Machine-learning estimates, not calculations

Crystal	Symmetry	Case	Functional	Result
α-quartz silica	P3_221	nearest-neighbor Cu_i–O_i pair	estimated HSE06	binding energy (energy released on pairing) for Fermi level at the conduction band minimum -0.59 eV
InGaZnO4 (IGZO)	P2/m	nearest-neighbor Li_In–Si_O pair, ordered alloy phase	estimated HSE06	binding energy (energy released on pairing) for (Li_In–Si_O)²⁺ formed from Li_In²⁻ + Si_O⁴⁺ 4.4 eV
4H-silicon carbide	-	nearest-neighbor O_Si–Ni_i pair	ML-HSE06	binding energy (energy released on pairing) for neutral pair from neutral constituents 1.67 eV
bixbyite In2O3	Ia-3	Re on In's site next to Ti on In's site	estimated HSE06	binding energy (energy released on pairing) for (Re_In–Ti_In)⁵⁺ formed from Re_In⁴⁺ + Ti_In⁺ -1.05 eV
c-silicon	-	nearest-neighbor Li_Si–S_Si pair	estimated HSE06	binding energy (energy released on pairing) for Fermi level in the middle of the gap 2.22 eV
HfSiO4 (hafnium silicate)	I4_1/amd	nearest-neighbor Mg_Si–Si_Hf pair	surrogate HSE06	binding energy (energy released on pairing) for Fermi level at the valence band maximum 0.84 eV
monoclinic hafnium oxide	-	nearest-neighbor P_Hf–V_O pair	ML-estimated HSE06	binding energy (energy released on pairing) for Fermi level in the middle of the gap 0.63 eV
wurtzite BeO	P63mc	C on Be's site next to Cl on O's site	estimated HSE06	binding energy (energy released on pairing) for neutral pair from neutral constituents 3.79 eV
HfZrO4 (HZO)	Pc	nearest-neighbor Sc_Hf–O_i pair, ordered alloy phase	ML-HSE06	binding energy (energy released on pairing) for (Sc_Hf–O_i)³⁻ formed from Sc_Hf⁻ + O_i²⁻ -0.04 eV
α-Al2O3	R-3c	Ga on O's site next to Na on Al's site	ML-HSE06	binding energy (energy released on pairing) for neutral pair from neutral constituents 6.55 eV
c-boron nitride	-	nearest-neighbor Ca_B–Hf_B pair	ML-estimated HSE06	binding energy (energy released on pairing) for Fermi level in the middle of the gap 1.03 eV
2H-aluminum nitride	-	nearest-neighbor La_Al–Mn_Al pair	ML-predicted HSE06	binding energy (energy released on pairing) for Fermi level in the middle of the gap 0.11 eV